Surrogate-model predictions

Within ML-predicted HSE06 hybrid DFT, a pair made of an aluminum vacancy and a tellurium-for-oxygen substitution in alpha-Al₂O₃ (No. 167) (remark: shallow levels aren't counted) is found to have an ε(4+/3+) − Ev of 0.35 eV.